Crystal	Space group	System	Theory	Remark	Result
MgCd3S4	#215	cadmium-on-sulfur antisite defect, optimal growth conditions for forming the defect	ML-r2SCAN+rVV10 with HSE06 band edges	further charges may be stable	formation energy with Fermi level in mid gap 1.83 eV
amorphous Si29.9Ta3O67.2	-	-	ML-DFT-HSE06	a learned potential made the glass	predicted gap with tail states 5.93 eV
Y0.7Si0.3O1.65 on 4H-SiC	-	-	ML-r2SCAN with hybrid band edges	a learned potential made the glass; this method failed a lab check	electron barrier 1.03 eV
junction between GaAs1−xPx (x = 0.3125) and indium phosphide, strained to GaSb (001)	-	-	ML-HSE06 + SOC	this method failed a lab check	electron barrier from the first layer into the second 0.17 eV
ThSiC2	#61	carbon-site vacancy, optimal growth conditions for forming the defect	ML-r2SCAN with HSE06 band edges	further charges may be stable	formation energy with Fermi level in mid gap 0.65 eV
K2InPuO6	#9	-	ML-DFT-r2SCAN	-	formation energy -2.18 eV/atom
junction between lead titanate and lanthanum yttrium oxide, strained to BaTiO3 (001)	-	-	an ML model of a dielectric-dependent hybrid + SOC	this method failed a lab check	electron barrier from the first layer into the second 3.42 eV
Fm-3m TaC(100) on R-3m UO2F2(0001)	-	-	ML-r2SCAN+rVV10 with HSE06 band edges	this method failed a lab check	electron barrier 0.68 eV
CeRu2Si2	#139	-	ML-r2SCAN, quasi-harmonic to first order	-	mean linear thermal expansion at 300 K by r2SCAN 7.3 10⁻⁶/K
Ba6BiAl(BO3)6	#148	neutral barium-site vacancy, Ba-rich conditions	ML-DFT-r2SCAN	-	formation energy 8.93 eV
Cu2NiSiO5	#12	-	ML-DFT-r2SCAN	-	predicted band gap 1.01 eV
Nb2TcC(10-17) surface	#166	-	ML-DFT-r2SCAN	-	work function 3.96 eV
Mg3NCl3(2 1 0) surface	#221	from the bulk band edges	ML-DFT-HSE06	-	ionization energy 6.75 eV
monolayer PdS2 on Au(110)	-	-	ML-r2SCAN+rVV10	-	unrelaxed work of separation 0.85 J/m²
amorphous Ga12.3Ta8.8La7.7Si6.3O64.8	-	-	ML-DFT-r2SCAN	a learned potential made the glass	static dielectric constant 13.9
FrCaAsO4·6H2O	#31	-	ML-DFT-HSE06	-	predicted band gap 6.22 eV
Cd4Te3Se	#215	cadmium interstitial migration, ion charge: 2, path: the easiest	ML-HSE06 on a learned potential's paths	-	migration barrier 0.55 eV
amorphous HfSiO3 on Ge7Sn	-	-	ML-r2SCAN with hybrid band edges	a learned potential made the glass; this method failed a lab check	electron barrier 3.65 eV
RbCuHfSe2S	Cmcm	-	ML-DFT-r2SCAN	-	predicted band gap 0.73 eV
film of rhodium (111) on tantalum(V) nitride (110)	-	-	ML-r2SCAN+rVV10 with HSE06 band edges	-	electron barrier 0.74 eV
La10C5Se3	P3	-	ML-r2SCAN+rVV10	-	shear modulus 29.5 GPa
amorphous HfAsSb (atomic ratio Hf:As:Sb = 37:59:4)	-	-	ML-r2SCAN+rVV10	a learned potential made the glass	density 9.21 g/cm³
CaNiAl4(1 1 0) surface	#63	-	ML-DFT-r2SCAN	-	work function 3.43 eV
lithium indium telluride	#122	-	ML-DFT-r2SCAN	-	mean lattice thermal conductivity with one isotope of each element at 300 K by the Boltzmann equation in r2SCAN 4.5 W/(m K)
amorphous GeSbTeSe (atomic ratio Ge:Sb:Te:Se = 14:24:12:50)	-	-	an ML model of a learned potential	-	density 4.87 g/cm³
BiPOF6	#205	-	ML-DFT-HSE06	-	predicted band gap 6.58 eV
Pt3Pb(1 1 1) surface	#221	-	ML-RPBE	-	adsorption energy of H by RPBE -0.57 eV
NaCeOsH6	#44	temperature: 300	ML-r2SCAN+rVV10	-	mean lattice thermal conductivity with one isotope of each element at 300 K by the Boltzmann equation in r2SCAN 6.0 W/(m K)
WGe	Cmcm	-	ML-DFT-PBEsol	-	formation energy 0.16 eV/atom
amorphous Zn19.7In12.6Si9.7O58	-	-	ML-r2SCAN+rVV10	a learned potential made the glass	Young's modulus 91 GPa
Na2ZrI6	#136	-	ML-HSEsol	-	formation energy -1.21 eV/atom
film of vanadium (110) on potassium bromide (110)	-	-	ML-r2SCAN+rVV10 with HSE06 band edges	-	electron barrier 1.06 eV